Surrogate-model predictions for possibly hypothetical materials.

Within ML-DFT-r2SCAN, CuS2 in Pnnm is found to have a modulus of rigidity of 36.5 GPa.

A neutral vacancy on the O sublattice in EuAmZrTiO6 in No. 216 (at the O-rich extreme) was studied in ML-r²SCAN+U, where its E_form equals 6.35 eV.

BaMgO2 in No. 152 was studied in ML-HSEsol, where its ion-clamped dielectric constant equals 3.24.

Within ML-HSE06+SOC, the In0.125Ga0.875As0.8125Sb0.1875–Al0.875Ga0.125As0.9375P0.0625 heterointerface on a (001) InP substrate (remark: this method failed a lab check) is found to have a CBM of the second layer relative to the first layer of 0.44 eV.

P21/c SrNb2O6(101) on Fm-3m BaS(100) was studied in ML-r²SCAN+rVV10 with HSE06 band edges, where its VBM of the film relative to the substrate equals -2.19 eV.

Within ML-DFT-r2SCAN, HfRh on amorphous Al2O3 (remark: a learned potential made the glass; this method failed a lab check) is found to have an effective workfunction Φ_eff of 3.93 eV.

orthorhombic Lu2Mo3O12 was studied in ML-DFT-r2SCAN, where its electron effective mass m* equals 2.04 m₀.

V2AlC deposited on Ge (001) was studied in ML-DFT-r2SCAN, where its γ_int equals 0.84 J/m².

P24Si5.3O70.7 glass was studied in ML-DFT-r2SCAN (remark: a learned potential made the glass), where its static relative permittivity εr equals 4.88.

PuCu2 in No. 74 was studied in ML-DFT-r2SCAN, where its modulus of rigidity equals 28.6 GPa.

Sr4Sn8Pd4RhN3 in R-3m was studied in ML-r²SCAN+rVV10, where its plasma frequency equals 3.08 eV.

Within ML-r²SCAN+rVV10, a Pm-3m PrMg (110)/P42/m PdS (001) junction (remark: this method failed a lab check) is found to have a work per unit area to separate the interface into two free surfaces of 3.10 J/m².